SrMoF6 (P-1) | ML-r²SCAN+U and HSE06 | static relative permittivity: 8.6
CuBe2AlS4 (Pmn21) | ML-DFT (r2SCAN) | static relative permittivity: 7.7
Na3Co2SbO6 (C2/m) | ML-r²SCAN+U and HSE06 | static relative permittivity: 8.9
YBr2 (P6_3/mmc) | ML-r²SCAN+rVV10 and HSE06 | static relative permittivity: 7.9